Surrogate-model predictions for known or invented materials:

crystal, space group, method, hole mass [m_e]
monoclinic BaSrSiO₄, "P2₁/m, No. 11", ML-r2SCAN+rVV10, 3.7
KAgF2, P63/mmc, ML-r²SCAN, 8.3
Ba2WVS6, C2/m, ML-r²SCAN, 1.50
monoclinic Sr₄ZnInF₁₃, "P2₁/c, No. 14", ML-r²SCAN, 19.0
tetragonal Li₂SrSnSe₄, "I4̄2m, No. 121", ML-r2SCAN+rVV10, 0.77
trigonal Rb₃Cd₂ZnF₉, "P3̄m1, No. 164", ML-r²SCAN, 1.42
monoclinic SrZnSn₂S₆, "C2/c, No. 15", ML-r2SCAN+rVV10, 1.25
triclinic KPdPaSe₃, "P1, No. 1", ML-r2SCAN+rVV10, 1.87